Estimates, from a fitted model

For each compound: ML-estimated bandgap [electron-volts]; ML-estimated thermal conductivity [W/(cm K)]; ML-estimated volume per atom [Å³]; ML-estimated polycrystalline Young's modulus [GPa]; ML-estimated Debye θ [kelvin]
Pb0.8Ba0.2Fe1.79Se3 = 0.36, 0.0129, 23.8, 40.4, 180
B8Ba2LaNaS16 = 3.01, 0.0126, 21.7, 34.2, 249
ClIn21Rb6S34 = 2.52, 0.0114, 25.2, 43.9, 210
Zn0.06Cd0.94Ga2SnAs4 = 0.74, 0.061, 25.0, 85, 274
LaMoN3 = 1.08, 0.076, 12.87, 190, 432
Ba3Er2(TaS4)4 = 1.54, 0.0072, 23.5, 70, 240
Mg2Ge0.83Si0.17 (Fm-3m) = 0.70, 0.0387, 21.6, 105, 493
S3O2F = 3.39, 0.0226, 18.40, 17.3, 209
Li0.11Ag0.89AlS2 = 3.21, 0.0081, 20.8, 55, 275
Cs2MgSe8Sn2.95Ge0.05 (P212121) = 1.92, 0.0052, 33.2, 24.2, 150
PbTe0.55Se0.35S0.09Sb0.01 = 0.30, 0.0099, 30.9, 61, 169
BaS0.05Se0.95O3 = 4.78, 0.0160, 17.24, 61, 273
Zn3Si2TiO9 = 4.04, 0.0262, 11.47, 138, 505
GeLa3RbS7 = 2.98, 0.0089, 25.0, 65, 261
Tm1.8Sc0.2O3 = 5.55, 0.062, 14.10, 187, 411
CsCeCdS3 = 2.67, 0.0099, 29.9, 38.6, 192
CsPb0.76Sn0.24I3 = 1.47, 0.00251, 46.4, 18.4, 111
Mg0.99Cd0.01Se = 4.64, 0.0412, 20.6, 99, 364
Na2In2SiTe1.92Se4.08 = 2.33, 0.0074, 29.9, 26.2, 161
Pb2HgO2N0.1Cl1.9 = 2.98, 0.0060, 21.7, 32.1, 140
La1.23Bi0.77S3 = 1.27, 0.0084, 24.4, 77, 253
Cu1.85Zn0.66Cd0.44SnW0.328S3.772 = 1.53, 0.0108, 20.8, 64, 262
HgCr2Se3.95S0.05 = 0.72, 0.0163, 22.1, 66, 200
Tl2NaAg3S5 = 1.41, 0.00393, 23.0, 32.8, 168
W0.98S0.02O3 = 2.80, 0.075, 13.77, 199, 390
Si0.96Ir0.04 = 0.84, 0.216, 18.56, 149, 530
K2TlSb = 0.68, 0.0081, 36.3, 22.9, 150
Dy2.5Gd0.5Ga0.5SiS7 = 2.65, 0.0101, 21.0, 85, 296
Cs2VAgSe4 = 1.41, 0.0056, 33.6, 18.7, 133
Lu0.19Nd0.81VO4 = 3.56, 0.062, 14.15, 122, 396
B1.8Sc0.2S3 = 2.58, 0.0411, 19.50, 41.5, 333
CsCo3GeO7 = 1.85, 0.0352, 13.48, 102, 362